Throughout this document, values are a machine-learned model's estimates of what the named functional would produce, not calculations or measurements. Some random noise has been added.

The short answer is that the estimated HSE06 hybrid DFT incremental interstitial binding energy for α-Ge containing a single Cr interstitial attached to the vacancy-dopant cluster As2V (remark: all defects neutral) is 3.24 eV.
Within the estimated HSE06 hybrid DFT approximation, the binding energy (positive if they attract) (between neutral defects) for interstitial vanadium neighboring Y on the Ge site in zincblende Si$_{0.5}$Ge$_{0.5}$ (long-range-ordered alloy) takes the value 1.8 eV.
The binding energy Eb for neutral defects (positive = bound) that estimated HSE06 hybrid DFT assigns to O substituting for Ge complexed with Ba substituting for Si (O_Ge–Ba_Si) in zinc-blende SiGe (F-43m, ordered alloy phase) is 3.7 eV.
[estimated HSE06 hybrid DFT] The binding energy (positive if they attract) (between neutral defects) for the Pt(i)-Co(Si) associate in zinc-blende SiGe (ordered mixed crystal) is about 1.6 eV.
Based on estimated HSE06 hybrid DFT, the E_bind for neutral pair from neutral constituents (positive = bound) for the complex formed by a Cr dopant on a Si site and a Ge monovacancy in zinc-blende SiGe (compositionally ordered alloy) is estimated at about 1.8 eV.
